Estimated by a model fitted to DFT

Task: estimate the estimated hybrid DFT (HSE06) result for an Ag–Mo defect pair (Ag_{Ga}–Mo_{Ga}) in beta-gallium(III) oxide in No. 12.
Answer: binding energy ((Ag_{Ga}–Mo_{Ga})^{-1} formed from Ag_{Ga}^{-2} + Mo_{Ga}^{+1}, positive means attraction) 0.97 eV

Q: What does ML-estimated hybrid DFT (HSE06) give for Ga on Hf's site next to P on Zr's site in HfZrO4 in Pc (an ordered alloy) (remark: shallow levels aren't counted)?
A: The ε(+2/+1) − E_v is 0.49 eV.